Estimates for ideal, clean interfaces

Pm-3m Sc3InN(111) covered by Pm-3m TiRu(110) / ML-estimated r2SCAN+rVV10 / work of separation 3.7 J/m²
P-6m2 WC(11-20) covered by I4/mcm Nb5Si3(101) / ML-estimated r2SCAN+rVV10 / work of separation 5.13 J/m²
P-3m1 BaMg2As2(10-11) covered by I4/mmm K2UO4(001) / ML-estimated r2SCAN+rVV10 / work of separation 0.71 J/m²
Pm-3m HoRh(110) on Cmc21 MoP2(111) / ML-estimated r2SCAN+rVV10 / work of separation 3.06 J/m²
F-43m BAs(111)B covered by Fm-3m K2PdCl6(111) / ML-estimated r2SCAN+rVV10 / work of separation 1.19 J/m²
I-4 Cu2ZnSnS4(100) covered by Pa-3 FeS2(100) / ML-estimated r2SCAN+rVV10 / work of separation 0.92 J/m²
Pnnm FeP2(101) covered by C2/m SrBi2O4(100) / ML-estimated r2SCAN+rVV10 / work of separation 0.45 J/m²
Pnma Sb2S3(100) covered by Pbca PdS2(001) / ML-estimated r2SCAN+rVV10 / work of separation 0.27 J/m²
I-42d AgGaSe2(101) covered by Pm-3m RbCaF3(100) / ML-estimated r2SCAN+rVV10 / work of separation 0.56 J/m²
Fm-3m CeO2(111) covered by I4/mmm Pt2Si(112) / ML-estimated r2SCAN+rVV10 (remark: this method failed a lab check: work of separation) / work of separation 1.28 J/m²
P63/mmc Re(10-11) on Fm-3m MgS(100) / ML-estimated r2SCAN+rVV10 (remark: this method failed a lab check: work of separation) / work of separation 1.44 J/m²
Cmcm ScGe2(021) on Pm-3m NiAl(110) / ML-estimated r2SCAN+rVV10 / work of separation 2.42 J/m²
Pm-3m VIr3(110) covered by I4/mmm WSi2(001) / ML-estimated r2SCAN+rVV10 / work of separation 5.08 J/m²
Fd-3m La2Hf2O7(110) covered by I4/mcm AgAuF4(110) / ML-estimated r2SCAN+rVV10 / work of separation 0.85 J/m²
Im-3m Nb(110) on Pm-3m HoMg(110) / ML-estimated r2SCAN+rVV10 / work of separation 2.88 J/m²
rock salt-type NaCl(110)/Ni(111) interface / ML-estimated r2SCAN+rVV10 (remark: this method failed a lab check: a work of adhesion's change between two substrates) / work of separation 0.68 J/m²
ZrO2-terminated cubic perovskite-type BaZrO3(001)/TiN(001) interface / ML-estimated r2SCAN+rVV10 (remark: this method failed a lab check: a work of adhesion's change between two substrates) / work of separation 1.01 J/m²
Fm-3m Al(111) covered by P4/mmm Ba2Nb5O9(001) / ML-estimated r2SCAN+rVV10 / work of separation 1.13 J/m²
Fd-3m MgAl2O4(100) covered by Pm-3m ScPt3(110) / ML-estimated r2SCAN+rVV10 (remark: this method failed a lab check: work of separation) / work of separation 2.18 J/m²
Au(111) on La-ended La2SiO5(010) (X1 oxyorthosilicate structure) / ML-estimated r2SCAN+rVV10 (remark: this method failed a lab check: a work of adhesion's change between two substrates) / work of separation 0.88 J/m²
Fm-3m Au(100) covered by Im-3m Na(111) / ML-estimated r2SCAN+rVV10 / work of separation 1.75 J/m²
Fm-3m PmPo(100) on Im-3m Mo(110) / ML-estimated r2SCAN+rVV10 / work of separation 2.27 J/m²
Imm2 Cu2SnTe3(010) covered by P6_3/mmc Ti2AlN(0001) / ML-estimated r2SCAN+rVV10 / work of separation 2.77 J/m²
Fd-3m PrPt2(110) covered by Im-3m Mo(110) / ML-estimated r2SCAN+rVV10 / work of separation 3.81 J/m²
I-4 Ni3P(100) covered by Fm-3m Cu(110) / ML-estimated r2SCAN+rVV10 / work of separation 3.29 J/m²
P2_13 ZrOS(100) covered by P4mm BaTiO3(100) / ML-estimated r2SCAN+rVV10 / work of separation 2.17 J/m²
R-3m RbSmO2(0001) covered by I4/mcm KInTe2(211) / ML-estimated r2SCAN+rVV10 / work of separation 0.39 J/m²
Cmcm AgCuS(100) covered by Fm-3m Li2O(111) / ML-estimated r2SCAN+rVV10 / work of separation 0.32 J/m²
Os(0001) on Ta-ended Ta2B(001) (CuAl2 structure) / ML-estimated r2SCAN+rVV10 (remark: this method has passed no lab check, and failed one on pairs that react) / work of separation 6.03 J/m²
Cmcm BaCu4S3(011) covered by I4/mmm Tb2O2Te(103) / ML-estimated r2SCAN+rVV10 / work of separation 1.04 J/m²
P2_13 CoSi(110) covered by Pm-3m HoHg(110) / ML-estimated r2SCAN+rVV10 / work of separation 2.7 J/m²
F-43m AlSb(111)A covered by P6_3/mmc Mg(0001) / ML-estimated r2SCAN+rVV10 (remark: this method failed a lab check: work of separation) / work of separation 0.84 J/m²